The numbers that follow are not calculations or measurements: all are machine-learned estimates of what the specified method would give. Some random noise has been added.

The ML-predicted HSE06 prediction for the binding energy E_b for neutral pair from neutral constituents (positive if bound) of substitutional C next to substitutional Fe in diamond cubic silicon is 0.54 eV.
ML-predicted HSE06 | a nearest-neighbor H_i–Fe_Ge pair in zinc blende Si0.5Ge0.5 (No. 216, an ordered alloy) | association energy for neutral pair from neutral constituents (isolated defects minus complex) | about 2.0 eV
When C on Si's site next to Na on Si's site in zinc-blende SiGe (F-43m, an ordered alloy) is treated with ML-predicted HSE06, the binding energy of the complex for neutral pair from neutral constituents (> 0 is attractive) is 0.67 eV.
The interstitial trapping energy (energy before capture minus energy after, neutral charge states throughout) obtained with ML-predicted HSE06 for the hafnium interstitial added to the TeV complex in Si (silicon) is 3.2 eV.
For the complex binding energy (> 0 is attractive) for neutral defects of the barium-calcium pair (Ba(Ge)–Ca(Ge)) in α-Ge, ML-predicted HSE06 yields about 2.59 eV.
